ordered RbBiTe1.5Se0.5 (No. 156) was studied in ML-r2SCAN+rVV10, where its E_form equals -0.77 eV atom⁻¹.
A dilute Ge solute in Bi (C2/m) was studied in ML-r2SCAN+rVV10, where its E_sol relative to the pure solute element equals 0.54 eV.